Predictions of a model fitted to DFT (not first-principles results):

hexagonal Fe₂PtRe₃N₆ (P-62m, no. 189) by ML-r²SCAN -> formation energy -0.12 eV per atom
rhombohedral Cu₆ZnAl₅ (R3, no. 146) by ML-r²SCAN -> formation energy -0.18 eV per atom
rhombohedral LiHf₂Co₂CuSn₂ (R3m, no. 160) by ML-r²SCAN -> formation energy -0.33 eV per atom
Pt5Sn3 (Pbam) by ML-r²SCAN -> formation energy -0.39 eV per atom
tetragonal NaC₁₀N₄H₄S₄Cl₂ (I4/m, no. 87) by ML-r2SCAN+rVV10 -> formation energy 0.02 eV per atom
triclinic Nb₄Ag₆W₈Au₃ (P1, no. 1) by ML-r²SCAN -> formation energy 0.02 eV per atom
monoclinic Mg₁₃Ni₂TePd₁₅ (Cm, no. 8) by ML-r²SCAN -> formation energy -0.58 eV per atom
monoclinic RuRh₂Pt₃ (P2₁/m, no. 11) by ML-r²SCAN -> formation energy -0.02 eV per atom
Y2SrGeTe6 (P-1) by ML-r2SCAN+rVV10 -> formation energy -1.22 eV per atom
monoclinic RbCr₅Se₈ (C2/m, no. 12) by ML-r²SCAN -> formation energy -0.95 eV per atom
tetragonal PuHf₂Ru₃ (P4/mmm, no. 123) by ML-r²SCAN -> formation energy -0.62 eV per atom
Ca3YbTi24CN21 (Cmcm) by ML-r²SCAN -> formation energy -1.69 eV per atom